Machine-learning estimates, not calculations

According to estimated HSE06, the tellurium–iron complex (Te_As–Fe_i) in CuAu-I ordered In0.5Ga0.5As (atomically ordered alloy) has a binding energy for Te_As⁺ + Fe_i⁰ -> (Te_As-Fe_i)⁺ (energy released on pairing) of 0.03 eV.